rhombohedral RbHoS2(10-14) grown on monoclinic Ga2Se3(010); ML-r²SCAN+rVV10 (remark: this method failed a lab check); separation work: 0.63 J m⁻²
hexagonal In2Se3(10-10) grown on triclinic In4Sn3O12(001), lattice match 2; ML-r²SCAN+rVV10 (remark: this method failed a lab check); separation work: 0.86 J m⁻²
cubic SrTiO3(110) grown on rhombohedral GeSb2Te4(0001); ML-r²SCAN+rVV10 (remark: this method failed a lab check); separation work: 0.30 J m⁻²
tetragonal Ba2ZrS4(001) grown on hexagonal NbN(10-10), lattice match 2; ML-r²SCAN+rVV10 (remark: this method failed a lab check); separation work: 0.68 J m⁻²
hexagonal AlN(10-10) grown on cubic BaO(100), lattice match 2; ML-r²SCAN+rVV10 (remark: this method failed a lab check); separation work: 1.64 J m⁻²
tetragonal Cu2HgGeS4(001) grown on tetragonal TiAl(101), lattice match 2; ML-r²SCAN+rVV10 (remark: this method failed a lab check); separation work: 2.19 J m⁻²
R-3c LaAlO3(01-12) on Fm-3m CaTe(100); ML-r²SCAN+rVV10 (remark: this method failed a lab check); separation work: 0.96 J m⁻²
tetragonal Y2BiO2(103) grown on cubic LaAlO3(110); ML-r²SCAN+rVV10 (remark: this method failed a lab check); separation work: 1.48 J m⁻²
hexagonal HfB2(11-20) grown on monoclinic TaAs2(20-1), lattice match 2; ML-r²SCAN+rVV10 (remark: this method failed a lab check); separation work: 2.74 J m⁻²
trigonal PtS2(0001) grown on Bi4S3(0001) [R-3m]; ML-r²SCAN+rVV10 (remark: this method failed a lab check); separation work: 0.35 J m⁻²
tetragonal Sn(110) grown on trigonal MgCl2(0001); ML-r²SCAN+rVV10 (remark: this method failed a lab check); separation work: 0.20 J m⁻²
R-3m SnSb2Te4(0001) on P63/mmc Zr(10-10), fit 3; ML-r²SCAN+rVV10 (remark: this method failed a lab check); separation work: 2.50 J m⁻²
cubic ZrC(100) grown on trigonal TiSe2(0001); ML-r²SCAN+rVV10 (remark: this method failed a lab check); separation work: 0.82 J m⁻²
trigonal Ni2In3(0001) grown on cubic BN(110); ML-r²SCAN+rVV10 (remark: this method failed a lab check); separation work: 0.71 J m⁻²
cubic In2O3(110) grown on hexagonal YCuO2(11-22); ML-r²SCAN+rVV10 (remark: this method failed a lab check); separation work: 1.94 J m⁻²
hexagonal ThNi2(10-10) grown on orthorhombic CrB4(101); ML-r²SCAN+rVV10 (remark: this method failed a lab check); separation work: 4.45 J m⁻²
I41/amd Sn(100) on P4/nmm PrOCl(001); ML-r²SCAN+rVV10 (remark: this method failed a lab check); separation work: 0.31 J m⁻²
rhombohedral CrBr3(0001) grown on hexagonal MoS2(0001); ML-r²SCAN+rVV10 (remark: this method failed a lab check); separation work: 0.25 J m⁻²
tetragonal Sn(101) grown on tetragonal Nb5Ge3(110), lattice match 3; ML-r²SCAN+rVV10 (remark: this method failed a lab check); separation work: 2.79 J m⁻²
tetragonal TiGa3(101) grown on cubic Cu(100), lattice match 2; ML-r²SCAN+rVV10 (remark: this method failed a lab check); separation work: 3.12 J m⁻²
P42/n Zr3Si(110) on P-3m1 HfSe2(0001); ML-r²SCAN+rVV10 (remark: this method failed a lab check); separation work: 1.93 J m⁻²
hexagonal NbB2(0001) grown on cubic AlAs(110); ML-r²SCAN+rVV10 (remark: this method failed a lab check); separation work: 2.86 J m⁻²
tetragonal TaAs(103) grown on cubic Al(100); ML-r²SCAN+rVV10 (remark: this method failed a lab check); separation work: 1.69 J m⁻²
Cmcm CaTi2O4(001) on P63/mmc MoS2(0001); ML-r²SCAN+rVV10 (remark: this method failed a lab check); separation work: 1.02 J m⁻²